Rough figures, taken from calculations and perturbed at random

With approximate r2SCAN, we obtain for Sb atom at an interstitial site, q = -1 in zircon, ZrSiO4 a long-range migration barrier (along [0 0 1]) of 0.66 eV.